Formula & Symmetry & Functional & Bulk resistivity at room temperature [μΩ cm] \\
\hline
BaCuGa & P-6m2, No. 187 & ML-DFT (r2SCAN) & 42.5 \\